# Properties predicted by machine learning

ZnInBi<sub>6</sub>NO<sub>10</sub> [P-1] by ML-DFT-r2SCAN -> CBM effective mass 0.86 mₑ
Co<sub>2</sub>RhSi [Fm-3m] by ML-DFT-r2SCAN -> orientation-averaged linear expansion coefficient α(300 K) 9.8 ppm/°C
ZrWC<sub>2</sub>(10-10) surface [P6<sub>3</sub>/mmc] by ML-DFT-r2SCAN -> surface energy γ 2.77 J/m2
La<sub>4</sub>Ni<sub>2</sub>Sn<sub>3</sub>Au<sub>3</sub> [I4mm] by ML-DFT-r2SCAN -> enthalpy of formation -0.77 eV atom⁻¹